These calculated values have been blurred a little, so none is exact

{"formula": "ferroelectric orthorhombic HfO2", "case": "vacant oxygen site beside an oxygen vacancy", "xc": "approximate HSE06", "pair binding energy at total charge +4 [eV]": -0.14}
{"formula": "m-ZrO2", "case": "Ge on Zr's site next to a vacancy of O", "xc": "approximate HSE06", "pair binding energy at total charge 0 [eV]": 2.37}
{"formula": "α-Al2O3", "case": "Cl_O-Zr_Al complex", "xc": "approximate HSE06", "remark": "some electrons of Cl_O–Zr_Al(-3) may be the host's own; the host may rearrange around Cl_O(-1)", "complex binding energy with E_F at the conduction band's bottom [eV]": 0.99}